compound; space group; system; functional; E_form [eV]
Ca11As4Te5; Cc; neutral Va_Te, Te-rich conditions; ML-r2SCAN+rVV10; 4.48